Within ML-r²SCAN+rVV10 with HSE06 band edges, a CaF2(110)/LaSF(001) junction is found to have a VBM of the film relative to the substrate of -3.10 eV. Within ML-r²SCAN, Ba9Sr14Ca7Au (space group P-42m) is found to have a predicted Eg of 0.00 eV. ordered Cs0.5K1.5CdSn (space group C2/c) was studied in ML-r²SCAN, where its hole effective mass mp* equals 1.14 m_0. Within ML-GGA-PBEsol, the (110) surface of V6PbSi (space group Pm-3) is found to have a surface energy of 2.40 J/m². Ca4ScIn3Si3CF4 (space group R3) (at 300 K) was studied in ML-r²SCAN, where its κ_lat without phonon-isotope scattering equals 2.29 W m-1 K-1. A (1 0 1)-oriented surface of LaSiO3 (space group P2_1/c) was studied in ML-r²SCAN, where its surface energy equals 0.80 J/m². A (3 3 1)-oriented surface of Tb6Mg23 (space group Fm-3m) was studied in ML-r²SCAN, where its work function Φ equals 3.54 eV. the B0.8Y0.2O1.5/Ge interface was studied in ML-r²SCAN with hybrid band edges (remark: a learned potential made the glass; this method failed a lab check), where its CBM of the insulator relative to the semiconductor equals 4.18 eV. Within ML-r²SCAN+rVV10 with HSE06 band edges, Cu3Au(111) on LaAlO3(10−10) (rhombohedral perovskite structure) is found to have an electron Schottky barrier of 2.04 eV. A (1 0 0)-oriented surface of ErCoB2 (space group Pnma) was studied in ML-r²SCAN+rVV10 (remark: 4f levels left out), where its ionization potential equals 3.15 eV. the Sr0.5Pb0.5Hf0.5Sn0.5O3/NaSbO3 heterojunction, (001) orientation, at the in-plane lattice constant of LSAT was studied in an ML model of a dielectric-dependent hybrid + SOC (remark: this method failed a lab check), where its VBM of the first layer relative to the second layer equals 1.71 eV. Within ML-RPBE, a (1 1 2)-oriented surface of TaB (space group I4_1/amd) is found to have an energy of hydrogen adsorption with the revised Perdew–Burke–Ernzerhof (RPBE) functional of -0.43 eV.